Predictions of a model fitted to DFT for possibly hypothetical materials.

[ML-DFT-r2SCAN] Co3CuSc4 [P4/mmm, tetragonal]: ν = 0.246
[ML-DFT-r2SCAN] Sc3Hf2In3 [Immm]: ν = 0.274
[ML-DFT-r2SCAN] Zr10Sn3C3I2 [P42/mmc]: ν = 0.278
[ML-DFT-r2SCAN] MnMo3 [Pm-3n, cubic]: ν = 0.297
[ML-DFT-r2SCAN] GaGe4La3PtRu2 [P-1, triclinic]: ν = 0.295
[ML-DFT-r2SCAN] AlCe5 [C2/m, monoclinic]: ν = 0.193
[ML-DFT-r2SCAN] AuGa2In [R3m, rhombohedral]: ν = 0.406
[ML-DFT-r2SCAN] Cr3Sc2Zr3 [P4/mmm, tetragonal]: ν = 0.281
[ML-DFT-r2SCAN] Pb2Ru6Sn [P-62m, hexagonal]: ν = 0.376
[ML-DFT-r2SCAN] Er5Sc4Al3InTe2Pd6 [P-4m2]: ν = 0.313
[ML-DFT-r2SCAN] AuCa2Cu [Amm2, orthorhombic]: ν = 0.303
[ML-DFT-r2SCAN] Al7Ga6Y4 [Im-3m, cubic]: ν = 0.307